Rough figures, taken from calculations and perturbed at random

CuAu-I ordered InGaAs2 (space group P-4m2), substitutional Sn on the In site as a nearest neighbour of Te on the As sublattice, an ordered alloy; approximate HSE06; binding energy (positive if they attract) (between neutral defects) -0.09 eV
β-Si3N4 (space group P63/m), Hf_Si-Mg_Si pair; approximate HSE06; binding energy with pair and constituents neutral 0.12 eV
silicon, C at an interstitial site next to As substituting for Si; approximate HSE06; binding energy of the pair in charge state -1 1.06 eV
monoclinic HfO2, Lu on the Hf site next to S in place of one O atom; approximate HSE06 (remark: a level of Lu_Hf–S_O may be missing); energy gain upon Lu_Hf(-1) + S_O(0) → Lu_Hf–S_O(-1) 0.27 eV
germanium, vacant Ge site next to Sb substituting for Ge; approximate HSE06; complex binding energy with E_F at the conduction band's bottom 1.57 eV
zinc-blende InP, Be on In's site next to C on P's site; approximate HSE06; E_B (neutral) -0.1 eV
wurtzite AlN, complex of Ga at an Al site and a Sc atom occupying an Al site; approximate HSE06; complex binding energy, Ga_Al(0) + Sc_Al(0) → Ga_Al–Sc_Al(0) 0.05 eV
4H-SiC, first-neighbour pair formed by a single Mg atom replacing Si and the As_Si substitutional defect; approximate HSE06; binding energy of the complex formed via As_Si(+1) + Mg_Si(0) → As_Si–Mg_Si(+1) 0.1 eV
wurtzite GaN (space group P63mc), Ca on Ga's site next to a vacancy of N; approximate HSE06; pair binding energy at total charge +2 2.26 eV
rhombohedral LaAlO3, nearest-neighbor pair of a N atom occupying an O site and a Ca_La substitution; approximate HSE06; binding energy (positive if they attract) (Ca_La(-1) + N_O(+4) → Ca_La–N_O(+3)) 1.21 eV
baddeleyite (ZrO2), H at an interstitial site and a single Mg atom replacing Zr on neighbouring sites; approximate HSE06; binding energy, neutral complex from neutral partners 4.08 eV
Hf0.5Zr0.5O2 in hafnia's polar orthorhombic form, with Hf and Zr in alternate (001) planes, F atom occupying an O site paired with La replacing a Zr atom; approximate HSE06; binding energy for all-neutral constituents 4.6 eV
α-quartz SiO2 (space group P3221), one S atom in place of a host O atom as a nearest neighbour of an empty Si lattice site; approximate HSE06 (remark: S_O(+2) may not be converged; the host may rearrange around S_O(+2)); binding energy for E_F pinned at the valence band's top 13.01 eV
zinc-blende GaP, N substituting for P with the Mg_Ga substitutional defect as its nearest neighbour; approximate HSE06; binding energy for all-neutral constituents 0.64 eV
monoclinic Ga2O3, complex of In on the Ga site and a Ga vacancy; approximate HSE06 (remark: In_Ga–v_Ga(-3) may not be converged; In_Ga–v_Ga can rearrange into a lower defect; v_Ga can rearrange into a lower defect); binding energy (positive if they attract) (Fermi level at the conduction band's bottom) 0.32 eV
wurtzite ZnO, Na on Zn's site next to interstitial H; approximate HSE06 (remark: a level of Na_Zn may be missing); complex binding energy for total charge 0 0.8 eV
rock-salt MgO, complex of fluorine replacing an oxygen atom and a hydrogen interstitial; approximate HSE06; binding energy when E_F lies at mid-gap -0.27 eV
zinc-blende AlAs (space group F-43m), nearest-neighbour pair of a single C atom replacing As and the Te_As substitutional defect; approximate HSE06; binding energy (positive if they attract) (C_As(-1) + Te_As(+1) → C_As–Te_As(0)) 0.45 eV
bixbyite In2O3, nearest-neighbor pair of substitutional N on the O sublattice and Ge on the In site; approximate HSE06; binding energy for Ge_In(+1) + N_O(-1) → Ge_In–N_O(0) 0.31 eV
hafnon, HfSiO4, complex of Al substituting for Si and N substituting for O; approximate HSE06 (remark: Al_Si–N_O(+6) has rearranged away from the named sites; Al_Si–N_O(+6) may not be converged; N_O(+5) may not be converged; the host may rearrange around N_O(+5)); binding energy (positive if they attract) (Al_Si(+1) + N_O(+5) → Al_Si–N_O(+6)) 4.72 eV
zircon (ZrSiO4), V_O defect and a single Zr vacancy on neighbouring sites; approximate HSE06 (remark: v_O–v_Zr(-4) may not be converged; v_Zr(-4) may not be converged); binding energy of the -4 complex 0.78 eV
bulk 2H-MoS2, Ta at a site normally held by Mo directly beside the Mo vacancy; approximate HSE06; E_B (neutral) 0.5 eV
bixbyite Sc2O3, N on O's site next to a vacancy of Sc; approximate HSE06; charge-conserving binding energy for N_O(+4) + v_Sc(0) → N_O–v_Sc(+4) 5.13 eV
cubic BN, Mg on the B sublattice next to the S-on-N substitution; approximate HSE06; binding energy of the neutral pair 5.58 eV
rutile SnO2 (space group P42/mnm), H interstitial and the Ta-on-Sn substitution on neighbouring sites; approximate HSE06; binding energy with the Fermi level at the conduction band's bottom -0.29 eV
cubic GaAs, Se on As's site next to Si on As's site; approximate HSE06; binding energy (positive if they attract) (Se_As(+1) + Si_As(-1) → Se_As–Si_As(0)) 0.71 eV
anatase TiO2 (space group I41/amd), nearest-neighbor pair of a vacant O site and an Y atom occupying a Ti site; approximate HSE06 (remark: Y_Ti–v_O(+1) is lower with its parts further apart); fixed-charge binding energy (q = +1) 0.24 eV
rutile GeO2 (space group P42/mnm), F occupying one O site paired with the V_O defect at nearest-neighbour distance; approximate HSE06; binding energy for all-neutral constituents 0.37 eV
θ-Al2O3, Hf substituting for Al with a vacant O site as its nearest neighbour; approximate HSE06; binding energy (positive if they attract) (Hf_Al(-1) + v_O(0) → Hf_Al–v_O(-1)) 1.24 eV
sinoite (Si2N2O), F_O-H_i complex; approximate HSE06 (remark: the host may rearrange around F_O–H_i(0); the host may rearrange around F_O(0)); binding energy with pair and constituents neutral 3.73 eV